Learned estimates of DFT results for materials that may not exist (not simulated directly).

At the ML-r2SCAN meta-GGA level, the amorphous SiO2/HfO2 interface modified by an oxide layer of 75 at.% La and 25 at.% Sr on a cation basis (remark: a learned potential made the glass; this method failed a lab check; the HfO2 is largely crystalline) shows a threshold shift of -0.815 V.
At the ML-r2SCAN meta-GGA level, the amorphous SiO2/HfO2 interface modified by an oxide layer of 50 at.% Ga and 50 at.% Y on a cation basis (remark: a learned potential made the glass; this method failed a lab check; the HfO2 is largely crystalline) shows a threshold shift of -0.173 V.
At the ML-r2SCAN meta-GGA level, amorphous SiO2/HfO2 with an oxide layer of 75% Tb and 25% Mg (remark: a learned potential made the glass; this method failed a lab check; the HfO2 is largely crystalline) shows a threshold shift of -0.408 V.
At the ML-r2SCAN meta-GGA level, the amorphous SiO2/HfO2 interface modified by an oxide layer of 50 at.% Ba and 50 at.% Zr on a cation basis (remark: a learned potential made the glass; this method failed a lab check; the HfO2 is largely crystalline) shows a threshold shift of -0.860 V.
At the ML-r2SCAN meta-GGA level, the amorphous SiO2/HfO2 interface modified by an oxide layer of 75 at.% Mo and 25 at.% Sn on a cation basis (remark: a learned potential made the glass; this method failed a lab check; the HfO2 is largely crystalline) shows a threshold shift of -0.230 V.
At the ML-r2SCAN meta-GGA level, the amorphous SiO2/HfO2 interface modified by an oxide layer of 50 at.% Be and 50 at.% Ta on a cation basis (remark: a learned potential made the glass; this method failed a lab check; the HfO2 is largely crystalline) shows a threshold shift of 0.017 V.
According to ML-r2SCAN meta-GGA, amorphous SiO2/HfO2 with an oxide layer of 75% Ge and 25% Zr (remark: a learned potential made the glass; this method failed a lab check; the HfO2 is largely crystalline) has a threshold shift of -0.076 V.
According to ML-r2SCAN meta-GGA, the amorphous SiO2/HfO2 interface modified by an oxide layer of 75 at.% Li and 25 at.% Mo on a cation basis (remark: a learned potential made the glass; this method failed a lab check; the HfO2 is largely crystalline) has a threshold shift of -0.866 V.
At the ML-r2SCAN meta-GGA level, the amorphous SiO2/HfO2 interface modified by an oxide layer of 50 at.% Ba and 50 at.% Ti on a cation basis (remark: a learned potential made the glass; this method failed a lab check; the HfO2 is largely crystalline) shows a threshold shift of -0.776 V.
According to ML-r2SCAN meta-GGA, the amorphous SiO2/HfO2 interface modified by an oxide layer of 75 at.% Ge and 25 at.% Ga on a cation basis (remark: a learned potential made the glass; this method failed a lab check; the HfO2 is largely crystalline) has a threshold shift of -0.006 V.
According to ML-r2SCAN meta-GGA, amorphous SiO2/HfO2 with an oxide layer of 75% Ca and 25% Sc (remark: a learned potential made the glass; this method failed a lab check; the HfO2 is largely crystalline) has a threshold shift of -0.694 V.
According to ML-r2SCAN meta-GGA, the amorphous SiO2/HfO2 interface modified by an oxide layer of 50 at.% Pb and 50 at.% W on a cation basis (remark: a learned potential made the glass; this method failed a lab check; the HfO2 is largely crystalline) has a threshold shift of -0.580 V.
According to ML-r2SCAN meta-GGA, the amorphous SiO2/HfO2 interface modified by an oxide layer of 75 at.% Cs and 25 at.% Ra on a cation basis (remark: a learned potential made the glass; this method failed a lab check; the HfO2 is largely crystalline) has a threshold shift of -2.056 V.
According to ML-r2SCAN meta-GGA, the amorphous SiO2/HfO2 interface modified by an oxide layer of 75 at.% Zr and 25 at.% Sc on a cation basis (remark: a learned potential made the glass; this method failed a lab check; the HfO2 is largely crystalline) has a threshold shift of -0.087 V.
According to ML-r2SCAN meta-GGA, the amorphous SiO2/HfO2 interface modified by an oxide layer of 75 at.% Nd and 25 at.% Hg on a cation basis (remark: a learned potential made the glass; this method failed a lab check; the HfO2 is largely crystalline) has a threshold shift of -0.759 V.
According to ML-r2SCAN meta-GGA, the amorphous SiO2/HfO2 interface modified by an oxide layer of 75 at.% Sr and 25 at.% W on a cation basis (remark: a learned potential made the glass; this method failed a lab check; the HfO2 is largely crystalline) has a threshold shift of -0.915 V.
At the ML-r2SCAN meta-GGA level, the amorphous SiO2/HfO2 interface modified by an oxide layer of 75 at.% Sr and 25 at.% In on a cation basis (remark: a learned potential made the glass; this method failed a lab check; the HfO2 is largely crystalline) shows a threshold shift of -0.985 V.
At the ML-r2SCAN meta-GGA level, amorphous SiO2/HfO2 with an oxide layer of 50% Al and 50% Sc (remark: a learned potential made the glass; this method failed a lab check; the HfO2 is largely crystalline) shows a threshold shift of -0.018 V.
According to ML-r2SCAN meta-GGA, amorphous SiO2/HfO2 with an oxide layer of 50% Be and 50% Pa (remark: a learned potential made the glass; this method failed a lab check; the HfO2 is largely crystalline) has a threshold shift of -0.064 V.
At the ML-r2SCAN meta-GGA level, amorphous SiO2/HfO2 with an oxide layer of 75% Rb and 25% Sc (remark: a learned potential made the glass; this method failed a lab check; the HfO2 is largely crystalline) shows a threshold shift of -1.669 V.
At the ML-r2SCAN meta-GGA level, a stack with Sn oxide between amorphous SiO2 and amorphous HfO2 at a coverage of 10.9×10¹⁴ cations/cm² (remark: a learned potential made the glass; this method failed a lab check; the HfO2 is largely crystalline) shows a threshold shift of -0.016 V.
At the ML-r2SCAN meta-GGA level, amorphous SiO2/HfO2 with an oxide layer of Tm, at 3.6×10¹⁴ cations/cm² (remark: a learned potential made the glass; this method failed a lab check; the HfO2 is largely crystalline) shows a threshold shift of -0.244 V.
At the ML-r2SCAN meta-GGA level, the amorphous SiO2/HfO2 interface modified by an oxide layer of 75 at.% Ti and 25 at.% Th on a cation basis (remark: a learned potential made the glass; this method failed a lab check; the HfO2 is largely crystalline) shows a threshold shift of -0.137 V.
According to ML-r2SCAN meta-GGA, the amorphous SiO2/HfO2 interface modified by an oxide layer of 50 at.% Dy and 50 at.% Gd on a cation basis (remark: a learned potential made the glass; this method failed a lab check; the HfO2 is largely crystalline) has a threshold shift of -0.416 V.